Machine-learning estimates, not calculations

{"formula": "4H-SiC", "case": "carbon vacancy defect complexed with carbon-site tellurium", "xc": "ML-predicted DFT-HSE06", "binding energy Eb (Fermi level in the middle of the gap, energy cost of separating the pair) [eV]": 1.62}
{"formula": "m-HfO2", "case": "interstitial lithium complexed with oxygen-site selenium", "xc": "ML-estimated DFT-HSE06", "binding energy Eb (neutral pair from neutral constituents, energy cost of separating the pair) [eV]": 0.29}